Approximate values: calculated results with some random noise added.

Within the approximate r²SCAN approximation, the E(Ga site, 7th GaAs atomic layer) − E(main interface site) for aluminum substituted for gallium or indium at the interface between In0.25Ga0.75As and the GaAs(001) substrate (1.56 x 10^14 cm^-2) takes the value about 0.0 eV.
In approximate HSE, the (0/-) level's depth below the conduction band minimum associated with B on C's site next to O on C's site in 4H-SiC (P63mc) is about 0.79 eV.
What does approximate r²SCAN give for the E_m (3D, upper bound) of interstitial aluminum (Al_i) diffusion in orthorhombic Si2N2O (q = +1)? 3.41 eV.
Result for Na as an interstitial at the interface of Si0.5Ge0.5 on Si(110) (1.19×10¹⁴ per cm²) (remark: the alloy is an ordered stand-in), approximate HSE level, interface segregation energy E_seg with respect to bulk Si: -0.26 eV.
The predicted (4+/3+) level relative to the valence band maximum for Al on Zr's site next to N on O's site in monoclinic ZrO2 (P21/c) (remark: Al_Zr–N_O(+4) has rearranged away from the named sites), using approximate r²SCAN, is about 0.39 eV.
